Surrogate-model predictions

Calculations on a Pt$_3$Sn (111)/Al-terminated Ta$_2$AlC (0001) (211 MAX structure) stack with surrogate r2SCAN+rVV10 (remark: this method has passed no lab check, and failed one on pairs that react) yield a work of separation W$_{sep}$ of 3.88 J m-2.
Calculations on Cmcm YGe3(010) on C2/m CuAl(10-1) with surrogate r2SCAN+rVV10 yield a work of separation W$_{sep}$ of 2.55 J m-2.
Calculations on a Ce (001)/KBr (110) (rock salt structure) stack with surrogate r2SCAN+rVV10 (remark: this method failed a lab check: a work of adhesion's change between two substrates) yield a work of separation W$_{sep}$ of 0.46 J m-2.
Calculations on Fm-3m Au(111) on Fm-3m CaS(100) with surrogate r2SCAN+rVV10 (remark: this method failed a lab check: work of separation) yield a work of separation W$_{sep}$ of 0.8 J m-2.
Calculations on hexagonal WS$_2$ (0001) on top of cubic CeO$_2$ (111) with surrogate r2SCAN+rVV10 yield a work of separation W$_{sep}$ of 0.35 J m-2.
With surrogate r2SCAN+rVV10, we obtain for trigonal PdTe$_2$ (0001) on top of cubic PbS (110) (remark: this method failed a lab check: work of separation) a work of separation W$_{sep}$ of 0.49 J m-2.
With surrogate r2SCAN+rVV10, we obtain for cubic ZrO$_2$ (110) on top of orthorhombic CdP$_2$ (100) a work of separation W$_{sep}$ of 0.92 J m-2.
With surrogate r2SCAN+rVV10, we obtain for trigonal Ag$_2$F (10-10) on top of orthorhombic PtSi (100) a work of separation W$_{sep}$ of 2.8 J m-2.
Calculations on cubic Co$_2$FeAl (100) on top of trigonal Co$_2$AlSi$_2$ (01-11) with surrogate r2SCAN+rVV10 yield a work of separation W$_{sep}$ of 4.01 J m-2.
Calculations on P312 SrGeTeO₆ (112̄2) on a R3̄m RbLaS₂ (0001) substrate with surrogate r2SCAN+rVV10 yield a work of separation W$_{sep}$ of 0.34 J m-2.
Calculations on tetragonal Zr$_3$Ge (100) on top of hexagonal Er (10-10) with surrogate r2SCAN+rVV10 yield a work of separation W$_{sep}$ of 2.85 J m-2.
Calculations on cubic Ni$_3$Si (111) on top of cubic Na (110) with surrogate r2SCAN+rVV10 yield a work of separation W$_{sep}$ of 1.54 J m-2.